Machine-learning estimates, not calculations

ML-estimated HSE06 gives the complex formed by a Ni interstitial and a vanadium interstitial in ferroelectric orthorhombic hafnium(IV) oxide (remark: shallow levels aren't counted) a (−3/−4) transition level above the valence band of 5.82 eV.
ML-estimated HSE06 gives S migration by the vacancy mechanism in ZnTe [F-43m] (zinc-blende, on Te's site, paired with a vacancy of Te, charge 0) a migration barrier of 2.04 eV.
ML-estimated r2SCAN gives vanadium diffusing interstitially in Si3N4 [P63/m, #176] (β-phase, 1+ charge state) a migration barrier of 0.63 eV.
ML-predicted HSE06 gives the 1NN complex of Ti on the Sn sublattice with substitutional Ti on the Sn site in rutile SnO2 [P42/mnm] a binding energy with pair and constituents neutral of 0.14 eV.
estimated HSE06 gives Cd on the Al sublattice paired with Ca at a site normally held by Al at nearest-neighbour distance in wurtzite AlN (remark: shallow levels aren't counted) an energy of the 0/-1 transition above the valence band top of 0.93 eV.
ML-HSE06 predicts that the Ca_Zr-Ga_O pair in HfZrO4 [Pc] (an ordered alloy) (remark: shallow levels aren't counted) has a +3/+1 thermodynamic level (from VBM) of 2.6 eV.
ML-HSE06 gives one Cl atom in place of a host O atom immediately neighbouring a single N atom replacing O in sinoite (Si2N2O) a binding energy (positive if they attract) (between neutral defects) of 3.57 eV.
estimated HSE06 predicts that an interstitial N atom paired with P at a site normally held by Zn at nearest-neighbour distance in InGaZnO4 [P2/m] (an ordered alloy) has a binding energy (positive if they attract) (between neutral defects) of 2.14 eV.
ML-predicted HSE06 gives a complex of Ga on the Ce site and a Ta atom occupying a Ce site in cubic CeO2 (remark: shallow levels aren't counted) a E(+1/0) − E_VBM of 0.73 eV.
ML-predicted HSE06 predicts that the H_i defect in the first coordination shell of the Ga-on-Y substitution in cubic Y2O3 has a binding energy for Ga_Y(-2) + H_i(-1) → Ga_Y–H_i(-3) of -0.34 eV.
ML-predicted HSE06 gives the nearest-neighbour configuration of a single Re atom replacing C and the Si_C substitutional defect in 4H-SiC a neutral complex dissociation energy of 0.26 eV.
ML-HSE06 predicts that the nearest-neighbour pair of O at an interstitial site and O at an interstitial site in germanium has a binding energy (Fermi level at the valence band's top) of 0.6 eV.